{"formula": "hexagonal Ta₂GaC(0001) on top of cubic MgAl₂O₄(100)", "xc": "ML-r2SCAN+rVV10 with HSE06 band edges", "remark": "this method failed a lab check", "n-type barrier height [eV]": 2.60}
{"formula": "NaTl-type LiGa(111) on top of rhombohedral MgPdF₆(0001)", "xc": "ML-r2SCAN+rVV10 with HSE06 band edges", "remark": "this method failed a lab check", "n-type barrier height [eV]": 0.67}
{"formula": "Fm-3m Al(111) on F-43m AlP(110)", "xc": "ML-r2SCAN+rVV10 with HSE06 band edges", "remark": "this method failed a lab check", "n-type barrier height [eV]": 0.68}
{"formula": "cubic CoAl(110) on top of rhombohedral Bi₂Te₃(0001)", "xc": "ML-r2SCAN+rVV10 with HSE06 band edges", "remark": "this method failed a lab check", "n-type barrier height [eV]": -0.68}
{"formula": "cubic LaTe(100) on top of monoclinic BiO₂(100)", "xc": "ML-r2SCAN+rVV10 with HSE06 band edges", "remark": "this method failed a lab check", "n-type barrier height [eV]": 0.28}
{"formula": "L10 MnPt(110) on top of trirutile MgTa₂O₆(101)", "xc": "ML-r2SCAN+rVV10 with HSE06 band edges", "remark": "this method failed a lab check", "n-type barrier height [eV]": 0.99}
{"formula": "hexagonal MoC(10-10) on top of rhombohedral ZnGeO₃(0001)", "xc": "ML-r2SCAN+rVV10 with HSE06 band edges", "remark": "this method failed a lab check", "n-type barrier height [eV]": 2.54}
{"formula": "hexagonal Nb₃Te₄(10-10) on top of cubic Ca₃BiN(110)", "xc": "ML-r2SCAN+rVV10 with HSE06 band edges", "remark": "this method failed a lab check", "n-type barrier height [eV]": 0.58}
{"formula": "TaN(10-10) (P-62m) on top of cubic TiCoSb(110)", "xc": "ML-r2SCAN+rVV10 with HSE06 band edges", "remark": "this method failed a lab check", "n-type barrier height [eV]": 0.61}
{"formula": "orthorhombic Mo₂C(111) on top of cubic ZnS(111)A, fit 3", "xc": "ML-r2SCAN+rVV10 with HSE06 band edges", "remark": "this method failed a lab check", "n-type barrier height [eV]": 1.32}
{"formula": "hexagonal C(0001) on top of cubic CaS(100)", "xc": "ML-r2SCAN+rVV10 with HSE06 band edges", "remark": "this method failed a lab check", "n-type barrier height [eV]": 2.52}
{"formula": "cubic HfW₂(110) on top of monoclinic Cu₂SnS₃(010)", "xc": "ML-r2SCAN+rVV10 with HSE06 band edges", "remark": "this method failed a lab check", "n-type barrier height [eV]": -0.06}
{"formula": "tetragonal NbP(101) on top of PbFCl-type BaHBr(001)", "xc": "ML-r2SCAN+rVV10 with HSE06 band edges", "remark": "this method failed a lab check", "n-type barrier height [eV]": 1.57}
{"formula": "P4/nmm TaMoN(001) on I23 Bi12GeO20(110)", "xc": "ML-r2SCAN+rVV10 with HSE06 band edges", "remark": "this method failed a lab check", "n-type barrier height [eV]": 0.45}
{"formula": "cubic Laves phase PrPt₂(111) on top of c-BN(110)", "xc": "ML-r2SCAN+rVV10 with HSE06 band edges", "remark": "this method failed a lab check; 4f levels left out", "n-type barrier height [eV]": 2.60}
{"formula": "tetragonal Ni₃P(110) on top of rhombohedral RbErO₂(0001)", "xc": "ML-r2SCAN+rVV10 with HSE06 band edges", "remark": "this method failed a lab check; 4f levels left out", "n-type barrier height [eV]": 4.43}